According to ML-r2SCAN with HSE06's shift, amorphous Si84Ca16 oxynitride with 35% N (remark: a learned potential made the glass; this method failed a lab check) has a predicted optical band gap (Tauc) of 5.4 eV.
At the ML-r²SCAN level, Bi$_3$YO$_6$ [P2$_1$] shows a modulus of rigidity (G) of 28 GPa.
According to ML-r2SCAN with HSE06 band edges, the FeB$_4$/Si(100) contact, with interfacial La (remark: this method failed a lab check) has an n-type Schottky barrier height of 0.2 eV.
At the ML-HSE06 level, MgErCsS$_3$ [Cmcm] (remark: 4f levels left out) shows a predicted bandgap energy of 3.9 eV.
According to ML-r2SCAN+rVV10, TaNi$_3$(010) [Pmmn] deposited on La$_3$TaO$_7$(001) [Cmcm] (remark: this method failed a lab check) has an ideal work of separation of 2.3 J m⁻².
According to ML-r²SCAN, MnFeAs [P4/nmm] has a plasma frequency ω$_p$ of 2.2 eV.
According to ML-HSE06+SOC, In0.5Ga0.5As0.875P0.125/MgS0.5625Te0.4375 on InP(001) (remark: this method failed a lab check) has a band offset VBM(In$_{0.5}$Ga$_{0.5}$As$_{0.875}$P$_{0.125}$) − VBM(MgS$_{0.5625}$Te$_{0.4375}$) of 0.8 eV.
According to ML-r²SCAN, a dilute Al solute in Pt [Fm-3m] has a solution energy relative to the elemental solute of -3.0 eV.
According to ML-r²SCAN, CaZnPO$_5$H [P2$_1$2$_1$2$_1$] has a modulus of rigidity (G) of 50 GPa.
According to ML-r2SCAN+rVV10, PaSeSBr$_2$ [P2$_1$/c] has an incompressibility of 21 GPa.
According to ML-HSE06, Mg2HgZnS4 [I-42m] has a high-frequency dielectric constant ε$_∞$ of 4.8.
According to ML-r²SCAN, a dilute Ni impurity in wolfram [Im$\bar{3}$m] has a solution energy relative to the elemental solute of 1.3 eV.
At the ML-r²SCAN level, Al$_{0.74}$Si$_{0.21}$Sc$_{0.05}$O$_{1.21}$N$_{0.27}$ glass (remark: a learned potential made the glass) shows a static relative permittivity of 9.
According to ML-r2SCAN+rVV10, Na$_4$SiCO$_5$ (010) [Cmc2$_1$] has an ionization potential (IP) of 3.8 eV.
At the ML-r²SCAN level, GaZn$_2$PN$_4$ (100) [I$\bar{4}$] shows a surface energy of 2.5 J m⁻².
According to ML-r²SCAN, SnCa$_2$O$_2$Se$_2$ (001) [C2/m] (from the bulk band edges) has an ionization potential (IP) of 4.9 eV.
At the ML-r2SCAN+rVV10 level, Se$_{63}$Si$_{22}$Ga$_{15}$ glass (remark: a learned potential made the glass) shows a formation energy per atom of -0.4 eV atom⁻¹.
According to ML-r²SCAN, NbTi$_5$C$_5$ (010) [Cm] has a WF of 3.8 eV.
According to ML-r²SCAN, BaSn4(AsO4)6 [R-3] has an average electron effective mass of 0.4 mₑ.
According to ML-r²SCAN, Zr$_2$ThO$_6$ [C2/c] has a low-frequency dielectric constant of 22.
At the ML-r2SCAN+rVV10 level, ordered Mg$_{0.5}$Zn$_{0.5}$SiP$_2$ [P222$_1$] shows an average electron effective mass of 0.4 mₑ.
According to ML-r²SCAN, Ti$_{0.7}$Si$_{0.26}$La$_{0.04}$O$_{1.05}$N$_{0.62}$ glass (remark: a learned potential made the glass) has a predicted bandgap with tail states of 2.0 eV.
According to ML-r²SCAN, the amorphous SiO$_2$/HfO$_2$ interface modified by an oxide layer of 50 at.% Po and 50 at.% Pa on a cation basis (remark: a learned potential made the glass; this method failed a lab check; the HfO2 is largely crystalline) has a ΔV$_T$ of -0.75 V.
At the ML-r2SCAN+rVV10 level, ZnBaSbTe$_4$ [Pm] shows a ΔE$_f$ of -0.7 eV atom⁻¹.